# Values estimated by a neural network for known or invented materials (not first-principles results)

formula  symmetry  theory  result
hexagonal SnLiLa₃S₇  P6₃  ML-r²SCAN and r²SCAN+rVV10  electronic polarizability αe 43.7 Å³ per formula unit
Sr6S5Po  P-1  ML-r²SCAN and r²SCAN+rVV10  ionic contribution to the dielectric constant 6.2